Predictions of a model fitted to DFT

[ML-r2SCAN meta-GGA] Pd3Cu3Zn2 (Pmmm, No. 47): E_form = -0.32 eV per atom
[ML-DFT (PBEsol)] MnPt3 (P42/mnm, No. 136): bulk resistivity at room temperature = 17.6 micro-ohm cm
[ML-r2SCAN meta-GGA] NaPd3Si2 (P6/mmm, No. 191): E_form = -0.52 eV per atom
[an ML model of the study of a defect (r2SCAN, against HSE06's band edges)] alpha-BiTaO4, zirconium dopant on a tantalum site (remark: further charges may be stable): defect formation energy for a midgap Fermi level, minimized over the allowed atomic chemical potentials = 0.07 eV
[ML-r2SCAN+rVV10 with HSE06 band edges] Al4SbAs3 (P-43m), O on Sb's site, in the growth that favours it most (remark: further charges may be stable): ΔHf (EF = E_VBM + Eg/2) = 2.36 eV
[ML-r2SCAN with HSE06 band edges] Mg5SeS4 (I4/mmm), N on S's site (remark: further charges may be stable): E(0/+1) - E_VBM = 0.44 eV
[ML-DD-RSH-CAM] Ge4TeSe3 (R3m, No. 160), iodine dopant on a tellurium site (remark: further charges may be stable): E(0/+1) - E_VBM = 0.42 eV
[ML-r2SCAN with HSE06 band edges] Li2GaBSe4 (I-4, No. 82), indium dopant on a boron site, at the defect's most favorable μ limit (remark: further charges may be stable): ΔHf (EF = E_VBM + Eg/2) = 0.40 eV
[ML-HSE06 hybrid DFT] Ho2CuCoO6 (P21/c) (remark: 4f levels left out): estimated energy gap = 1.96 eV
[ML-r2SCAN+rVV10] HI3O8 (P21/c, No. 14): effective mass of a hole (m*h) = 2.99 mₑ
[ML-r2SCAN meta-GGA] Zr2NiGeSi (C2/m, No. 12): bulk modulus B = 155 GPa
[ML-r2SCAN with HSE06 band edges] Ga3AlP4 (P-43m, No. 215), titanium dopant on an aluminum site, at the defect's most favorable μ limit (remark: further charges may be stable): ΔHf (EF = E_VBM + Eg/2) = 1.90 eV
[ML-r2SCAN meta-GGA] Rh3Fe/HfSiO4 interface (remark: a learned potential made the glass; this method failed a lab check): EWF = 4.85 eV
[ML-r2SCAN+rVV10] monolayer HfS2/NiSi2(110) interface: work of adhesion W_adh for rigid separation = 0.36 J/m^2
[ML-r2SCAN+rVV10] monolayer ZrS2/Tl(0001) interface: work of adhesion W_adh for rigid separation = 0.64 J/m^2
[ML-r2SCAN and r2SCAN+rVV10] K2Ba6Na3CuAs8 (Cmcm, No. 63): high-frequency dielectric constant ε∞ = 8.3
[ML-r2SCAN+U] (001) CoNbO4 surface (C2/m, No. 12), from the bulk band edges: ionization energy = 7.13 eV
[ML-r2SCAN+rVV10] amorphous In82Al11Sn7 oxide (remark: a learned potential made the glass): ρ = 6.55 g/cc
[ML-r2SCAN meta-GGA] Co17Ni2Pd (R-3m, No. 166), Ni and Co on each other's sites, charge: 0: site-exchange energy for two neighboring atoms = -0.20 eV
[ML-r2SCAN meta-GGA] NbSn2Ge4B2 (P6/mmm), B and Nb on each other's sites, charge: 0: site-exchange energy for two neighboring atoms = 4.18 eV
[ML-r2SCAN+rVV10 with HSE06 band edges] YPO4(100) (zircon type)/Nb(110) interface: electron injection barrier = 3.07 eV
[ML-r2SCAN+rVV10] Ba3Ge2Bi6As (Pmmm, No. 47): estimated energy gap = 0.00 eV
[ML-r2SCAN meta-GGA] BaTa8O21 (P2/c), (100) surface: surface energy = 1.04 J/m^2
[ML-r2SCAN+rVV10] HoRh(110) (Pm-3m)/TiS3(001) (P21/m) interface (remark: this method failed a lab check): work of separation W_sep = 2.27 J/m^2